Estimates for ideal, clean interfaces

compound; method; remark; work of separation [J/m²]
Al(111) [Fm-3m] on top of WN(10-10) [P-6m2]; ML-predicted r2SCAN+rVV10; -; 1.63
YB12(111) [Fm-3m] on top of ScAs(100) [Fm-3m]; ML-predicted r2SCAN+rVV10; -; 2.22
Hf(0001) [P63/mmc] on top of NbIr3(110) [Pm-3m]; ML-predicted r2SCAN+rVV10; -; 6.47
SrTl(100) [Pm-3m] on top of La2O2Te(102) [I4/mmm]; ML-predicted r2SCAN+rVV10; this method failed a lab check: work of separation; 0.74
Zn2SnO4(010) [Imma] [spinel (110)] on top of BaCeO3(001) [Pnma]; ML-predicted r2SCAN+rVV10; -; 1.84
Ti2O(0001) [P-3m1] on top of LiNbO2(0001) [P63/mmc]; ML-predicted r2SCAN+rVV10; this method failed a lab check: work of separation; 1.44
Ti3AlN(100) [Pm-3m] on top of Ge(110) [Fd-3m]; ML-predicted r2SCAN+rVV10; this method failed a lab check: work of separation; 2.47
SrPd5(11-21) [P6/mmm] on top of Si2N2O(110) [Cmc21]; ML-predicted r2SCAN+rVV10; this method failed a lab check: work of separation; 2.3
In(101) on Ti2N(101) (anti-rutile structure); ML-predicted r2SCAN+rVV10; this method has passed no lab check, and failed one on pairs that react; 2.45
NbC(100) [Fm-3m] on top of Ca4Bi2O(001) [I4/mmm]; ML-predicted r2SCAN+rVV10; this method failed a lab check: work of separation; 0.85
Ta(110) on TaC(110) (rock salt structure); ML-predicted r2SCAN+rVV10; this method has passed no lab check, and failed one on pairs that react; 5.34
Cm ScAl3N4(010) [wurtzite (11-20)] on Pbcn MgNb2O6(100); ML-predicted r2SCAN+rVV10; -; 1.78
LuN(100) [Fm-3m] on top of Na2HgO2(110) [I4/mmm]; ML-predicted r2SCAN+rVV10; -; 1.01
NbB2(0001) [P6/mmm] on top of HfIr3(100) [Pm-3m]; ML-predicted r2SCAN+rVV10; -; 6.86
Nb3B4(001) [Immm] on top of InI(111) [Cmcm]; ML-predicted r2SCAN+rVV10; this method failed a lab check: work of separation; 1.82
P42/nmc HfO2(001) on P-3m1 MgI2(0001); ML-predicted r2SCAN+rVV10; -; 0.25